At the ML-DFT-r2SCAN level, the calcium yttrium oxide CaY<sub>2</sub>O<sub>4</sub> (space group P2<sub>1</sub>) shows an electronic contribution to the dielectric constant of 3.79.

According to ML-r²SCAN+rVV10, a neutral Rb-site vacancy (V<sub>Rb</sub>) in rubidium magnesium gold telluride RbMgAuTe<sub>2</sub> (space group Cmme) (Rb-rich) has an E<sub>form</sub> of 3.45 eV.